These calculated values have been blurred a little, so none is exact

With approximate r2SCAN, we obtain for Mn in interstitial configuration with charge +2 in Al2O3 (space group C2/m) (θ-phase, unpaired electrons: 5) a migration barrier (along [0 1 0]) of 1.25 eV.